Surrogate-model predictions (not simulated directly)

Calculations on Ba2CaCu2MgO6 [P4/mmm] (at 300 K) with ML-DFT (r2SCAN) yield a lattice part of the thermal conductivity along c of 1.85 W/(m K).